Estimates, from a fitted model

Each compound, then its ML-estimated high-frequency dielectric constant
YbH2BrO2 = 3.66
Cs3VTe4 = 4.91
Dy2Ru2O7 = 6.8
F4S3 = 2.52
BaBe2Sb2 = 11.5
MgV2Zn2O8 = 3.93
Yb2GeO5 = 3.38
MnBi0.12Sb1.88Te4 = 30.2
NaCdSb = 12.8
Ba2In2CoSbTe8 = 9.1
M'-fergusonite EuTaO4 = 4.39
Rb0.9Cs0.1Cl = 2.22
NaCoCl3 = 2.83
Cd2MnS3 = 5.3
W0.3Te0.7O0.98 = 7.3
Si0.3O0.7 = 2.25
MgCo2S4 = 9.1
Fe0.9Cu0.1Cr2S4 = 11.8
Ho2Tl2In2S7 = 6.5
LaFeNO = 8.7
PbAs2Se6 = 10.9
S0.4912Ge0.4912Te = 11.6
Tm0.5Sc0.5VO4 = 4.23
Sm2NiO4 = 4.67